Machine-learning estimates, not calculations

Within estimated DFT-HSE06, Re on Hf's site next to Ta on Hf's site in HfO2 (Pca21) is found to have an E_b (positive = bound) for Re_Hf^- + Ta_Hf^+ ⇌ (Re_Hf-Ta_Hf)^0 of 0.45 eV.